Surrogate-model predictions

When the nearest-neighbour pair of Be on the In sublattice and Al occupying one In site in c-In2O3 is calculated with ML-predicted HSE06, the binding energy evaluated at mid-gap is -0.01 eV.